Predictions of a model fitted to DFT for materials that may not exist

Calculations on an In$_{0.25}$Al$_{0.75}$As$_{0.375}$P$_{0.625}$/Si$_{0.15625}$Ge$_{0.84375}$ heterostructure (substrate: GaAs(110)) with ML-HSE06 + SOC (remark: this method failed a lab check) yield a conduction band offset (Si$_{0.15625}$Ge$_{0.84375}$ relative to In$_{0.25}$Al$_{0.75}$As$_{0.375}$P$_{0.625}$) of -0.04 eV. Calculations on CaSi2 on O-terminated diamond(001) with ML-r2SCAN meta-GGA yield an areal energy density of the interface of -4.30 J/m^2. Calculations on Zn0.375Cd0.625Se/In0.75Ga0.25As0.8125P0.1875 on InP(001) with ML-HSE06 + SOC (remark: this method failed a lab check) yield a valence band offset (Zn$_{0.375}$Cd$_{0.625}$Se relative to In$_{0.75}$Ga$_{0.25}$As$_{0.8125}$P$_{0.1875}$) of -0.75 eV. With ML-r2SCAN+U, we obtain for triclinic Ga$_{2}$Ag$_{3}$B$_{4}$As$_{3}$O$_{18}$ in #2 an estimated band gap E$_{g}$ of 2.28 eV. Calculations on La$_{2}$Si$_{2}$O$_{7}$(001) (P2$_{1}$/c) on a Ca$_{2}$Sn(001) (Pnma) substrate with ML-r2SCAN+rVV10 (remark: this method failed a lab check) yield an ideal work of separation (W$_{sep}$) of 1.27 J/m^2. Calculations on the (10$\bar{1}$4) facet of rhombohedral AuSn$_{3}$ in #166 with ML-r2SCAN+rVV10 yield an electron work function of 4.29 eV. With ML-r2SCAN+rVV10 with HSE06 band edges, we obtain for a film of FeP$_{2}$(101) (Pnnm) on IrP$_{3}$(100) (Im$\bar{3}$) a valence band offset (FeP$_{2}$ relative to IrP$_{3}$) of -1.34 eV. Calculations on hexagonal Nb$_{3}$ZnC$_{2}$ in #194 with ML-r2SCAN meta-GGA yield an elastic shear modulus of 118 GPa. Calculations on amorphous Ta76Ti24 oxide with ML-r2SCAN+rVV10 (remark: a learned potential made the glass) yield a Young's modulus of elasticity of 96 GPa. Calculations on Fm-3m PbSe(110) on Pnma BaH2(001), fit 2 with ML-r2SCAN+rVV10 with HSE06 band edges yield a valence band offset (PbSe relative to BaH$_{2}$) of 1.55 eV. With ML-r2SCAN+U and HSE06, we obtain for tetragonal MnBr$_{4}$ in #88 a high-frequency relative permittivity of 6.60. With ML-r2SCAN meta-GGA, we obtain for TiIn2 in I41/amd an electrical resistivity at 300 K of 37.3 micro-ohm cm. Calculations on the Bi(0001)–MoTe$_{2}$ monolayer interface with ML-r2SCAN+rVV10 yield an unrelaxed separation energy per unit area of 0.30 J/m^2. With ML-r2SCAN+rVV10, we obtain for amorphous 74.2SnO$_{2}$-19.5In$_{2}$O$_{3}$-6.3Ta$_{2}$O$_{5}$ (mol%) (remark: a learned potential made the glass) a ΔE$_{form}$ of -1.91 eV atom⁻¹. Calculations on HfTa16AgB16Ir30 in C2 with ML-r2SCAN meta-GGA yield an elastic shear modulus of 141 GPa. Calculations on Cl on the O site in orthorhombic rubidium ferrite in #33 with ML-r2SCAN with HSE06 band edges (remark: further charges may be stable) yield a charge-state transition level (+1/0) referenced to the VBM of 3.00 eV. Calculations on an isolated Ga solute atom in bcc niobium with ML-r2SCAN meta-GGA yield an E$_{sol}$ relative to the pure solute element of -0.79 eV. Calculations on orthorhombic ZrCoSiGe in #25 with ML-r2SCAN meta-GGA yield a bulk modulus K of 154 GPa. With ML-r2SCAN meta-GGA, we obtain for the (11$\bar{1}$) facet of monoclinic Fr$_{3}$Cs$_{3}$BaCl$_{8}$ in #14 a γ$_{surf}$ of 0.14 J/m^2. Calculations on monoclinic Ti$_{3}$TaZn in #12 with ML-r2SCAN meta-GGA yield an ω$_{p}$ of 2.37 eV. With ML-r2SCAN+rVV10, we obtain for monoclinic Na$_{3}$Tl$_{5}$O$_{9}$ in #15 a bulk modulus K of 93 GPa. Calculations on the GaN–amorphous Al$_{0.6}$Pr$_{0.4}$O$_{1.5}$ interface with ML-r2SCAN with hybrid band edges (remark: a learned potential made the glass; this method failed a lab check; 4f levels left out) yield a conduction band offset (Al$_{0.6}$Pr$_{0.4}$O$_{1.5}$ relative to GaN) of 2.07 eV. Calculations on the (121) facet of orthorhombic BaCa$_{2}$IrO$_{5}$ in #71 with ML-r2SCAN meta-GGA yield an electron work function of 3.57 eV. With an ML model of the study of a defect (r2SCAN, against HSE06's band edges), we obtain for a H interstitial defect in hexagonal aluminum nitride in #186 (remark: further charges may be stable) a mid-gap defect formation energy in the most favourable chemical-potential limit of 2.54 eV.